Machine-learning estimates, not calculations

Q: What does ML-predicted r²SCAN+rVV10 give for I4/mmm Hf3Te2(001) on Fm-3m Au(111)?
A: The work of separation is 0.79 J/m^2.

Q: What does ML-predicted r²SCAN+rVV10 give for R-3m As(0001) on P213 PdGa(100)?
A: The work of separation is 0.91 J/m^2.